crystal & symmetry & case & method & remark & result \\
\hline
Cs2Ni3S4 & P63/mmc & N on S's site & ML-r²SCAN+rVV10 with HSE06 band edges & further charges may be stable & acceptor ionization energy (−1/0) 1.54 eV \\
TlCdTeI & R3m & - & ML-r²SCAN+rVV10 & - & effective mass of electrons 0.41 m_e \\
V2Ru2SbAs & Pm & - & ML-r²SCAN & - & predicted band gap 0.39 eV \\
CaGa$_2$O$_4$ & P2 & at a temperature of 300 K & ML-r²SCAN & - & k$_L$ (no isotope scattering) 2.57 W m-1 K-1 \\
Re$_3$As$_4$ & P6$_3$/mmc & (0001) slab & ML-r²SCAN & - & WF 5.02 eV \\
LiZnP & P4/nmm & Li-on-Zn antisite defect ($\mathrm{Li_{Zn}}$), Δμ at the growth limit of lowest defect ΔH$_f$ & ML-r²SCAN with HSE06 band edges & further charges may be stable & formation energy with the Fermi level at midgap -0.40 eV \\
CaTeO$_4$ & Cmmm & - & ML-r²SCAN & - & shear modulus G 63 GPa \\
C16H11Br4LiO6 & P-1 & - & ML-HSE & - & predicted band gap 3.71 eV \\
melt-quenched amorphous SiN (atomic ratio Si:N = 76:24, ρ = 2.395 g/cm³) & - & - & ML-r²SCAN & a learned potential made the glass & total dielectric constant (electronic + ionic) 14.8 \\
amorphous Pt70B23Zr7 & - & - & ML-r²SCAN & a learned potential made the glass & density 14.46 g/cc \\
Ba7PtAg4 & Cm & - & ML-r²SCAN & - & unscreened plasma frequency 1.85 eV \\
Ca$_4$TeSe$_2$S & Pmn2$_1$ & temperature: 300 & ML-r²SCAN & - & isotropic average of the lattice thermal conductivity tensor at room temperature without isotopic disorder (phonon Boltzmann equation, r2SCAN meta-GGA) 3.09 W m-1 K-1 \\